Values estimated by a neural network.

ML-r2SCAN meta-GGA predicts that Ca8CP6 [Fm-3m] has an atomization energy per atom of 4.02 eV atom⁻¹.
ML-r2SCAN meta-GGA gives V2B2C [R-3m] an atomization energy per atom of 6.51 eV atom⁻¹.
ML-r2SCAN meta-GGA gives HgZn3(CO3)4 [R32] an atomization energy per atom of 4.92 eV atom⁻¹.
ML-r2SCAN meta-GGA predicts that Be2BaK2Cl8 [R-3m] has an atomization energy per atom of 3.83 eV atom⁻¹.
ML-r2SCAN meta-GGA gives Al2Pd2Ca [I4/mmm] an atomization energy per atom of 4.29 eV atom⁻¹.
ML-r2SCAN+rVV10 predicts that SrGeBr4F2 [P-3m1] has an atomization energy per atom of 3.57 eV atom⁻¹.
ML-r2SCAN meta-GGA gives Al2PtCaSi [I4mm] an atomization energy per atom of 4.79 eV atom⁻¹.
ML-r2SCAN meta-GGA predicts that CoV3Al2 [R-3m] has an atomization energy per atom of 4.52 eV atom⁻¹.